{"formula": "Sr4RhZn3", "sg": "Pmm2", "xc": "ML-DFT (r2SCAN)", "bulk modulus [GPa]": 29.1}